These calculated values have been blurred a little, so none is exact

{"compound": "In2O3", "space_group": "Ia-3", "system": "H migration by the interstitial mechanism, bixbyite, charge +1", "method": "approximate HSE", "migration barrier in all three dimensions [eV]": 0.66}